Estimated by a model fitted to DFT

formula	symmetry	case	theory	binding energy (positive if they attract) (Sc_Si(-1) + Cl_i(+1) → Sc_Si–Cl_i(0)) [eV]
diamond cubic Si	Fd-3m	Sc on Si's site next to interstitial Cl	surrogate HSE06	1.12